Values estimated by a neural network for possibly hypothetical materials.

(001) triclinic C18H24N2O4Pd surface [P-1] / ML-r2SCAN+rVV10 / IP 4.82 eV
(102) tetragonal Be1 O2 Pb1 surface [I-42d] / ML-r2SCAN meta-GGA / IP 5.12 eV
(2-1-13) rhombohedral B3 Mo2 N8 Sc3 surface [R3] / ML-r2SCAN meta-GGA / IP 3.61 eV
(111) orthorhombic Bi1 Co2 Ga1 O5 surface [Cmcm] / ML-r2SCAN meta-GGA / IP 4.41 eV
(100) orthorhombic N1 Na1 O1 Si1 surface [P2_12_12_1] / ML-r2SCAN meta-GGA / IP 4.09 eV
(010) monoclinic Ir2 O3 surface [Cc] / ML-r2SCAN+rVV10 / IP 5.43 eV
(10-11) hexagonal C1 Np1 O5 Tl1 surface [P6_3/mmc] / ML-r2SCAN meta-GGA / IP 5.12 eV
(10-11) trigonal As4 Sb1 Si1 Te3 surface [P-3] / ML-r2SCAN meta-GGA / IP 5.01 eV
(110) tetragonal Ca2 O7 Sr1 Ti2 surface [I4/mmm] / ML-r2SCAN meta-GGA / IP 6.09 eV
(102) tetragonal Ga4 S1 Sb2 Sn1 surface [I-42m] / ML-r2SCAN+rVV10 / IP 4.86 eV
MgTiN2 [Pmc21], (001) surface / ML-r2SCAN meta-GGA / IP 4.69 eV
(10-10) trigonal Fe1 O6 Sr1 Te1 surface [P-31c] / ML-r2SCAN meta-GGA / IP 5.81 eV
(010) monoclinic Cs3 Cu12 Fr1 K8 P8 surface [Cc] / ML-r2SCAN+rVV10 / IP 2.15 eV
(102) triclinic C13H19BO3 surface [P-1] / ML-r2SCAN+rVV10 / IP 5.34 eV
(01-12) trigonal Nd4 O5 Se1 surface [P-3m1] / ML-r2SCAN+rVV10 (remark: 4f levels left out) / IP 4.42 eV
(20-1) monoclinic Ga2 S5 surface [C2/m] / ML-r2SCAN+rVV10 / IP 5.94 eV
Be2Ge3Te5S5 [P21212], (010) surface / ML-r2SCAN+rVV10 / IP 5.33 eV
(20-1) monoclinic Al2 Se5 surface [C2/m] / ML-r2SCAN meta-GGA / IP 5.63 eV
BaNi2V2O8 [R-3], (0001) surface / ML-r2SCAN+U / IP 5.21 eV
(100) orthorhombic Br1 Cl1 Sb2 Se1 Te1 surface [P2_12_12_1] / ML-r2SCAN+rVV10 / IP 5.84 eV
(661) orthorhombic Ge1 O16 Ti7 surface [Cmmm] / ML-r2SCAN+U / IP 7.67 eV
Y2(SeO3)2(SeO4) [C2/c], (110) surface / ML-r2SCAN meta-GGA / IP 7.25 eV
Sr3AlP3 [P63/m], (12-31) surface / ML-r2SCAN meta-GGA / IP 3.57 eV
(11-20) hexagonal Ga1 P1 surface [P6_3mc] / ML-r2SCAN+rVV10 / IP 5.53 eV